Machine-learning estimates, not calculations

| crystal | symmetry | case | method | charge-neutral pair binding energy [eV] |
|---|---|---|---|---|
| monoclinic HfO2 | P21/c | W_Hf substitutional defect and one Nb atom in place of a host Hf atom on neighbouring sites | ML-HSE06 | 0.05 |